Provenance: each value below was estimated by a machine-learned model emulating the named method, and none was calculated or measured. Some random noise has been added.

With the estimated HSE06 functional, the neutral-pair binding energy for the Zn_i defect adjacent to the H_i defect in SiGe works out to about 1.6 eV.
Density functional theory with estimated HSE06 puts the defect binding energy (pair and separate parts all uncharged, positive means bound) for a pair of adjacent defects in SiGe comprising Be on the Si sublattice and a single Br atom replacing Si at 1.8 eV.
With exchange and correlation described by estimated HSE06, the neutral binding energy (referenced to the two isolated neutral defects, positive if pairing is favoured) for W substituting for Si next to F occupying one Ge site in SiGe (F-43m) is about 2.9 eV.
Q: What is the estimated HSE06 binding energy (cost of moving the two defects far apart, all species neutral) for Re substituting for Si directly beside the Mn_Si substitutional defect in SiGe (F-43m)? A: 1.0 eV.
Density functional theory with estimated HSE06 puts the neutral-pair binding energy for a complex of the V_Si defect and one vanadium atom in an interstitial position at nearest-neighbour separation in SiGe at about 3.0 eV.
Our estimated HSE06 estimate of the sequential binding energy (energy with which the preformed neutral cluster holds one further neutral interstitial) for the defect in Si made by adding the N interstitial to a vacancy whose nearest neighbours include two Mg is 4.2 eV.
This section concerns Ge (Fd-3m) with Zn occupying one Ge site sitting right next to a substitutional Sr atom, whose binding energy (cost of moving the two defects far apart, all species neutral) in estimated HSE06 is about 1.6 eV.
The estimated HSE06 value of the interstitial binding energy (relative to the existing neutral cluster and a distant neutral interstitial, positive if bound) for a single Cr interstitial bound to a vacant site bordered by four In in substitutional positions in silicon is 1.78 eV.
With exchange and correlation described by estimated HSE06, the binding energy (energy released when two neutral defects form a neutral pair) for a pair of adjacent defects in germanium comprising the Sr_Ge substitutional defect and the W_i defect is 1.9 eV.
Next is the nearest-neighbour configuration of the Li_Ge substitutional defect and Ga substituting for Ge in SiGe (F-43m), where estimated HSE06 puts the pairing energy (isolated neutral defects minus neutral pair, positive if bound) at 0.5 eV.
